| formula | symmetry | system | functional | result |
|---|---|---|---|---|
| In7Se10 | Pccm | (011) surface | ML-RPBE | RPBE adsorption energy of H 0.20 eV |
| Ni5Al6Ga | Immm | (011) surface | ML-r2SCAN | meta-GGA (r2SCAN) adsorption energy for *H -0.45 eV |
| Ir2 Sc4 Si1 (01-15) | R-3m, No. 166 | - | ML-r2SCAN | meta-GGA (r2SCAN) adsorption energy for *O -2.93 eV |
| Ca5Sn3H | I4/mcm | (211) surface | ML-RPBE | RPBE adsorption energy of O -1.69 eV |
| Hf1 Ir1 Te4 (1 0 0) | Fmmm, No. 69 | - | ML-RPBE | RPBE Ead(CO) -0.27 eV |
| As2 Be1 Si1 (0 0 1) | I-42d, No. 122 | - | an ML model of the study of adsorption in HSE06 (starting from r2SCAN's structures) | hydrogen adsorption energy calculated with the HSE06 hybrid functional -0.48 eV |
| Mg2 Sb2 Sr1 (10-11) | P-3m1, No. 164 | - | ML-RPBE | RPBE adsorption energy of H 1.28 eV |
| Y10C8H (1 2 1) | P-1, No. 2 | - | ML-RPBE | RPBE adsorption energy of H -1.10 eV |
| Au2 Ba1 Ge1 S4 (0 1 1) | C222_1, No. 20 | - | an ML model of the study of adsorption in HSE06 (starting from r2SCAN's structures) | energy of adsorption of CO from the Heyd–Scuseria–Ernzerhof (HSE06) functional -0.38 eV |
| P1 Rh1 Si1 (1 0 0) | Pmn2_1, No. 31 | - | an ML model of the study of adsorption in HSE06+D4 (starting from r2SCAN's structures) | HSE06-D4 Ead of N 0.00 eV |
| Sr3IrO5 | Immm | (001) surface | ML-RPBE | RPBE adsorption energy of N 2.31 eV |
| Ti3Be2 | P4/mmm | (001) surface | an ML model of the study of adsorption in HSE06 (starting from r2SCAN's structures) | energy of adsorption of OH from the Heyd–Scuseria–Ernzerhof (HSE06) functional -2.26 eV |